Formula, Space group, System, Theory, Remark, Result
ZnInSnAs₃, Cm, In_Zn, ML-r²SCAN+rVV10 with HSE06 band edges, further charges may be stable, (+/0) thermodynamic transition level above the valence band edge 0.43 eV
In0.75Ga0.25As0.625Sb0.375/Al0.75Ga0.25As0.0625Sb0.9375 on GaSb(001), -, -, ML-HSE06 + SOC, this method failed a lab check, conduction-band offset (Al₀.₇₅Ga₀.₂₅As₀.₀₆₂₅Sb₀.₉₃₇₅ minus In₀.₇₅Ga₀.₂₅As₀.₆₂₅Sb₀.₃₇₅) 1.19 eV
Zn₅Cu₅P₄O₂₀(001), P2₁/c, from the bulk band edges, ML-r2SCAN, -, ionization potential (IP) 6.63 eV
Cu₃Se₈, R-3, "Cu–Se exchange defect, charge: 0", ML-r²SCAN+rVV10, -, E_f (close antisite pair) 1.51 eV
Cu₃BiRuF₁₃, P-1, -, ML-r2SCAN, -, hole effective mass 10.0 m0
"Si₀.₁₈₇₅Ge₀.₈₁₂₅/Si₀.₂₅Ge₀.₇₅, (001) orientation, at the in-plane lattice constant of Si₀.₁₂₅Ge₀.₈₇₅", -, -, ML-HSE06 + SOC, this method failed a lab check, valence-band offset (Si₀.₁₈₇₅Ge₀.₈₁₂₅ minus Si₀.₂₅Ge₀.₇₅) 0.04 eV
Li₂Cu₂O₃, I4₁/amd, "Li–Cu exchange defect, charge: 0", ML-r2SCAN, -, E_f (close antisite pair) 0.62 eV
Li2ZnBe3B2O8, P-4, -, ML-vdW-DF3-opt2, -, ΔE_f -2.54 eV/atom
MgPd₃Ga₂, P2/m, -, ML-r2SCAN, -, ΔE_f -0.66 eV/atom
Mn₂MgGeSe₄, I-42m, "manganese interstitial migration, ion charge: 1, path: the easiest", ML-HSE06 on a learned potential's paths, -, activation energy for migration 0.67 eV
trigonal Si₃N₄(10-10) on ZnWO₄(110), -, -, ML-r²SCAN+rVV10 with HSE06 band edges, -, valence-band offset (Si₃N₄ minus ZnWO₄) 2.13 eV
Pm-3m ScPt(110) on Fm-3m BaS(100), -, -, ML-r²SCAN+rVV10 with HSE06 band edges, this method failed a lab check, electron injection barrier 0.28 eV
Sc₂O₃(110) (bixbyite structure)/TiAl(101) interface, -, -, ML-r²SCAN+rVV10 with HSE06 band edges, -, electron injection barrier 1.42 eV
Ba₃Ga₂As₄, C2/c, "v_Ga, in the growth that favours it most", ML-r²SCAN+rVV10 with HSE06 band edges, further charges may be stable, energy of defect formation with the Fermi level at the gap centre 1.18 eV
Ru₂ZrIn, P4/mmm, -, ML-r2SCAN, -, ΔE_f -0.47 eV/atom
O₄Te₃Se, R3m, at 300 K, ML-r²SCAN+rVV10, -, lattice contribution to thermal conductivity in the isotopically pure limit 1.31 W/m-K
KRbZrAs₂O₈, P222, -, ML-G0W0 with spin-orbit coupling, -, predicted band gap 7.22 eV
Ca₂SnO₄(010), Pbca, -, ML-r2SCAN, -, γ_surf 1.23 J/m^2
CsInPb, Cm, -, ML-r2SCAN, -, ΔE_f -0.29 eV/atom
"In₀.₄₃₇₅Ga₀.₅₆₂₅As₀.₃₇₅Sb₀.₆₂₅/In₀.₈₇₅Ga₀.₁₂₅P, (001) orientation, at the in-plane lattice constant of InP", -, -, ML-HSE06 + SOC, this method failed a lab check, conduction-band offset (In₀.₈₇₅Ga₀.₁₂₅P minus In₀.₄₃₇₅Ga₀.₅₆₂₅As₀.₃₇₅Sb₀.₆₂₅) -0.06 eV
Ca₆Ir₂Pt, P-31m, -, ML-r2SCAN, -, plasma frequency ω_p 2.62 eV
double-layer AlTe, -, -, ML-r²SCAN+rVV10, this method failed a lab check, interlayer separation energy 0.215 J/m^2
Hf₃As(110), Pm-3n, -, an ML model of the study of adsorption in HSE06+D4 (starting from r²SCAN's structures), -, CO adsorption energy (HSE06+D4) -3.42 eV
ZrMo₂(110) contact on TbN(100), -, -, ML-r²SCAN+rVV10 with HSE06 band edges, this method failed a lab check; 4f levels left out, electron injection barrier -0.28 eV